Predictions of a model fitted to DFT for real and hypothetical materials (not simulated directly):

Compound & Symmetry & Functional & Static dielectric constant \\
\hline
Sr7Zr(YO3)6 & R-3 & ML-DFT-r2SCAN & 14.4 \\
Hf2SnO6 & P21/c & ML-DFT-HSE06 & 17.2 \\
Ba$_{4}$Y$_{6}$Si$_{6}$PbO$_{24}$F$_{4}$ & No. 8 & ML-DFT-r2SCAN & 13.9 \\
Ba$_{4}$TeSe$_{3}$ & No. 47 & ML-r²SCAN+rVV10 & 12.6 \\
NaCaPO$_{4}$ & No. 62 & ML-DFT-r2SCAN & 6.7 \\
Ca$_{4}$Sb$_{2}$O & No. 139 & ML-DFT-r2SCAN & 22.0 \\
BaSr(ZrO$_{3}$)$_{2}$ & No. 15 & ML-DFT-r2SCAN & 12.7 \\
Mg$_{3}$ZnCdTe$_{5}$ & No. 1 & ML-r²SCAN+rVV10 & 8.4 \\
RaWO$_{4}$ & No. 88 & ML-DFT-HSE06 & 8.6 \\
CuZn$_{2}$InS$_{4}$ & No. 121 & ML-DFT-r2SCAN & 9.5 \\
La$_{3}$CoO$_{5}$(OH)$_{3}$ & No. 11 & ML-r²SCAN+U and HSE06 & 18.2 \\
HgZn7Se4S4 & P-42m & ML-HSEsol & 9.8 \\
BeAl$_{2}$Ti$_{3}$O$_{10}$ & No. 38 & ML-DFT-HSE06 & 19.7 \\
BaAu3GaS4 & P4/nmm & ML-DFT-HSE06 & 11.1 \\
LiCoF$_{4}$ & No. 88 & ML-r²SCAN0 & 7.6 \\
CaAl$_{2}$Te$_{4}$ & No. 97 & ML-r²SCAN and r²SCAN+rVV10 & 13.7 \\
CdB$_{15}$As$_{6}$P$_{3}$Rh$_{2}$Se$_{13}$ & No. 2 & ML-DFT-r2SCAN & 9.9 \\
Cs$_{2}$B$_{3}$ON$_{3}$ & No. 21 & ML-r²SCAN and HSE06 & 7.8 \\
UO$_{2}$H$_{2}$ & No. 166 & ML-r²SCAN and r²SCAN+rVV10 & 12.6 \\
NaMgTiTaO$_{6}$ & No. 146 & ML-DFT-r2SCAN & 23.3 \\
TbTiTaN$_{4}$ & No. 188 & ML-DFT-r2SCAN & 89 \\
PdV$_{2}$F$_{12}$ & No. 2 & ML-r²SCAN+U+rVV10 and HSE06 & 5.75 \\
C$_{5}$H$_{11}$F$_{3}$N$_{2}$ & No. 2 & ML-r²SCAN+rVV10 and HSE06 & 3.64 \\
K$_{2}$Na$_{7}$Li$_{7}$Pb$_{3}$O$_{14}$ & No. 23 & ML-DFT-r2SCAN & 11.1 \\
C$_{11}$H$_{7}$NO$_{2}$ & No. 2 & ML-r²SCAN and r²SCAN+rVV10 & 4.32 \\
Si$_{2}$O$_{3}$ & No. 62 & ML-r²SCAN+U and HSE06 & 7.1 \\
CsAsF6 & R-3 & ML-DFT-r2SCAN & 4.64 \\
SnMg$_{2}$Co$_{3}$O$_{8}$ & No. 160 & ML-r²SCAN+U and HSE06 & 9.4 \\
Eu$_{2}$SiO$_{5}$ & No. 14 & ML-DFT-r2SCAN & 13.8 \\
Fe$_{4}$Zr$_{5}$GeO$_{18}$ & No. 1 & ML-r²SCAN, with HSE06's ε∞ & 23.3 \\
Na$_{2}$CuAs & No. 63 & ML-r²SCAN and r²SCAN+rVV10 & 14.4 \\
Zn$_{2}$CaCo$_{2}$HgO$_{6}$ & No. 123 & ML-r²SCAN and HSE06 & 12.3 \\